Surrogate-model predictions

α-quartz SiO2, complex of a scandium atom occupying a silicon site and a F_i interstitial | estimated HSE06 | association energy for Sc_Si(0) + F_i(0) → Sc_Si–F_i(0) 1.67 eV
C, Se in interstitial configuration [0], diamond-cubic | ML-predicted r2SCAN | energy barrier for diffusion (excluding formation) 4.9 eV
rutile GeO2 (P42/mnm), Fe on Ge's site next to Ga on Ge's site | surrogate HSE06 | Fermi-level-dependent binding energy at the valence band's top 0.64 eV
rhombohedral LaAlO3, single Ba atom replacing Al immediately neighbouring one Ga atom in place of a host Al atom | estimated HSE06 (remark: shallow levels aren't counted) | ε(+1/0) referenced to the valence band edge 1.02 eV
Al2O3, +3 state of Sc interstitial, θ-phase | ML-estimated r2SCAN | migration barrier 1.12 eV
anatase TiO2, Se(O) diffusing via V(O) in the 0 charge state | estimated r2SCAN | energy barrier for diffusion (excluding formation) 2.77 eV
BN (F-43m), complex of an extra Ni atom between lattice sites and one Zr atom in place of a host B atom at nearest-neighbour separation | ML-estimated HSE06 (remark: shallow levels aren't counted) | E(0/-1) − E_VBM 4.5 eV
4H-SiC, Pd_C-H_i pair | estimated HSE06 (remark: shallow levels aren't counted) | +2/+1 level, VBM-referenced 0.37 eV
Ga2O3, K_Ga with a neighbouring V_Ga [-5], β-phase | ML-HSE06 | migration barrier 2.22 eV
Ge-I, Na_i interstitial beside Ga in place of one Ge atom | estimated HSE06 | binding energy of the 0 complex 0.4 eV
beta-Si3N4, B_Si substitution next to substitutional carbon on the silicon sublattice | ML-HSE06 | binding energy of the complex formed via B_Si(0) + C_Si(0) → B_Si–C_Si(0) 0.92 eV
zinc-blende GaSb, Lu at a Ga site paired with a H atom at an interstitial site | ML-predicted HSE06 (remark: shallow levels aren't counted) | +1/-1 level relative to the VBM 0.47 eV
zinc-blende InP (F-43m), B at an In site next to a Cd atom occupying an In site | ML-estimated HSE06 | complex binding energy with E_F at mid-gap 0.04 eV
YF3 (Pnma), Co on interstitial sites with charge +2, orthorhombic | estimated HSE06 | kinetic barrier to long-range diffusion 1.75 eV
bixbyite Sc2O3, Al_Sc-Li_i complex | surrogate HSE06 | pair binding energy (Al_Sc(0) + Li_i(-1) → Al_Sc–Li_i(-1)) 0.58 eV
bixbyite Y2O3, Na on Y's site next to a vacancy of Y | surrogate HSE06 (remark: shallow levels aren't counted) | -3/-4 level, VBM-referenced 2.44 eV
zinc-blende ZnS (F-43m), 1NN complex of the Mg_Zn substitutional defect with Br substituting for S | surrogate HSE06 | binding energy (positive if they attract) (between neutral defects) 0.2 eV
HfO2, P(O) diffusing via V(O) carrying total charge +1, polar orthorhombic | estimated r2SCAN | rate-limiting migration barrier 1.73 eV
wurtzite ZnO, Al on Zn's site next to interstitial Li | ML-HSE06 | energy released by the reaction Al_Zn(+1) + Li_i(+1) → Al_Zn–Li_i(+2) -0.59 eV
GaP, vacancy-assisted Se on P sites (with V_P) with charge +2, zinc-blende | ML-estimated HSE06 | rate-limiting migration barrier 2.82 eV
Nb (Im-3m), Cr_Nb + V_Nb complex, bcc | surrogate r2SCAN | diffusion barrier 1.04 eV
alpha-SnO (P4/nmm), complex of Ag at a Sn site and Mg replacing a Sn atom | surrogate HSE06 | pair binding energy at total charge -1 0.18 eV
zinc-blende ZnTe, Au(i) with charge +1 | surrogate r2SCAN | energy barrier for diffusion (excluding formation) 0.37 eV
InGaZnO4 (P2/m), Ge_Ga-Ti_Ga complex, an ordered alloy | ML-estimated HSE06 | equilibrium binding energy at mid-gap -0.29 eV